Surrogate-model predictions.

When MgFeSb in Cmme is calculated with ML-r2SCAN, the room-temperature resistivity is 74 μΩ·cm.
We ran ML-r2SCAN on HoS2O in Cmcm, No. 63 and found that its room-temperature resistivity is 17 μΩ·cm.
We ran ML-r2SCAN on platinum(II) sulfide (PtS) in Pm-3m, No. 221 and found that its room-temperature resistivity is 24 μΩ·cm.
We ran ML-r2SCAN on Y5S8 in C2/m, No. 12 and found that its room-temperature resistivity is 94 μΩ·cm.
We ran ML-PBEsol on Zn3Sn in I4/mmm, No. 139 and found that its room-temperature resistivity is 8 μΩ·cm.
When Ce2Sb in P-3m1, No. 164 is calculated with ML-PBEsol+SOC, the room-temperature resistivity is 58 μΩ·cm.
When Hf3BSe2 in P6_3/mmc, No. 194 is calculated with ML-r2SCAN, the room-temperature resistivity is 21 μΩ·cm.
We ran ML-r2SCAN on La2In12AgAu in P4/nmm, No. 129 and found that its room-temperature resistivity is 32 μΩ·cm.
We ran ML-PBEsol on Nb13Ge3 in I-4, No. 82 and found that its room-temperature resistivity is 200 μΩ·cm.
We ran ML-r2SCAN on MgPt5As in P4/mmm, No. 123 and found that its room-temperature resistivity is 16 μΩ·cm.
When KZnAg8Au2 in C2, No. 5 is calculated with ML-r2SCAN, the room-temperature resistivity is 9 μΩ·cm.
When BaNi2As in P4_2/nnm, No. 134 is calculated with ML-r2SCAN, the room-temperature resistivity is 39 μΩ·cm.
When Y5In5Ni2Rh3 in Pnma, No. 62 is calculated with ML-PBEsol, the room-temperature resistivity is 72 μΩ·cm.
When Co9Mo4P8Ru3 in R3, No. 146 is calculated with ML-r2SCAN, the room-temperature resistivity is 115 μΩ·cm.
We ran ML-PBEsol on CoCuAl3 in P3m1 and found that its room-temperature resistivity is 8 μΩ·cm.
When LiMg5Zr4Hg2 in Pmmm, No. 47 is calculated with ML-PBEsol+SOC, the room-temperature resistivity is 50 μΩ·cm.